A fitted model's guesses for real and hypothetical materials (not calculations):

Task: estimate the ML-HSE06 with spin–orbit coupling result for the interface of InP1−xSbx (x = 0.375) with InxAl1−xAs (x = 0.0625), pseudomorphic on InAs0.125Sb0.875(001) (remark: this method failed a lab check).
Answer: valence-band offset (InP0.625Sb0.375 minus In0.0625Al0.9375As) 0.2 eV

Task: estimate the ML-DFT-r2SCAN result for a (100)-oriented Tb4Ni3Rh surface (space group Pmm2, no. 25).
Answer: work function 2.9 eV